# Estimates from a network trained on simulations for real and hypothetical materials (not calculations)

tetragonal TiAl6GaRh12 in I4/mmm, tetragonal was studied in ML-r²SCAN, where its bulk over shear modulus equals 2.2.

Within ML-r2SCAN + SOC, triclinic C18H14O4 in P-1, triclinic is found to have a valence spin splitting coefficient α of 0.000 eV Å.

Rb3La3NpS8 in P1 was studied in ML-r2SCAN+rVV10 shifted to the HSE06 gap, where its refractive index at 589 nm equals 2.1.

Within ML-HSE, the point defect Ga_Zn in tetragonal ZnBeGe2N4 in I-4, tetragonal (remark: further charges may be stable) is found to have a transition level below conduction band (+1/0) of 0.0 eV.